{"formula": "monoclinic BaLuAgTe3", "sg": "P2_1/m, monoclinic", "case": "evaluated at temperature T = 300 K", "xc": "ML-r2SCAN+rVV10", "lattice thermal conductivity without isotope scattering [W/m·K]": 1.34}
{"formula": "Au3Ru/amorphous Al2O3 stack", "xc": "ML-DFT (r2SCAN)", "remark": "a learned potential made the glass", "unrelaxed interfacial separation energy per unit area [J m⁻²]": 0.58}
{"formula": "Pt2Ge on 4H-SiC(000-1)", "xc": "ML-r2SCAN with HSE06 band edges", "remark": "this method failed a lab check", "electron Schottky barrier [eV]": 1.03}
{"formula": "rhombohedral Mg2SnTiO6", "sg": "R3, rhombohedral", "case": "point defect V(O) (q = 0), μ_O at the O-rich limit", "xc": "ML-DFT (r2SCAN)", "ΔE_f [eV]": 4.72}